hexagonal La(0001)/cubic YMg(110) junction by ML-r2SCAN+rVV10 (remark: this method failed a lab check) => work of separation (WoS) 1.84 J m⁻²
Mg4PtZn5 in P4/mmm by ML-r2SCAN => Drude plasma frequency 7.12 eV
KNaTe in Pnma, Sr on K's site by ML-HSE06 (remark: further charges may be stable) => (+/0) CTL above the VBM 2.90 eV
CaLu2HfS6 in Cmcm, neutral S vacancy, S-rich by ML-r2SCAN => ΔE_f 4.47 eV
Ag2GeTeO2 in Cmc2_1, Te-site N, in the growth that favours it most by ML-r2SCAN+rVV10 with HSE06 band edges (remark: further charges may be stable) => formation energy (E_F = E_g/2) 3.64 eV
Ca2Ni2InAs in P-6m2 by ML-r2SCAN => Drude plasma frequency 4.26 eV
Mg6Ti2Ni3Mo2Pt3 in P-6m2 by ML-r2SCAN => electron-phonon resistivity at 300 K 39.3 μΩ·cm
Hf3Sc3Bi3S10 in P-4m2, S–Bi antisite pair, charge: 0 by ML-r2SCAN+rVV10 => ΔE for site exchange of a nearby atom pair 1.32 eV
Al12Ge8Ir5Pd10 in P-43m by ML-r2SCAN => B_0 157 GPa
Zn4Cd4SbPSe4I2 in Pc by ML-r2SCAN+rVV10 => B_0 46.1 GPa
H24C22S2N6O7 in Pm by ML-r2SCAN => r2SCAN electronic dielectric constant 2.93
Y5Ni2Bi in I4/mcm by ML-r2SCAN => Drude plasma frequency 1.96 eV
a-Al19.1Si12.5Mg7.4O61 by ML-r2SCAN (remark: a learned potential made the glass) => E_form -3.02 eV per atom
Re3Zn2Sn4 in P6_3/mmc by ML-r2SCAN => estimated energy gap 0.00 eV
SrSc2AlGaO7 in I4/mmm, (001) face by ML-r2SCAN => ionization potential 4.81 eV
a-B26.8Hf11O62.2 by ML-r2SCAN+rVV10 (remark: a learned potential made the glass) => tensile modulus 65 GPa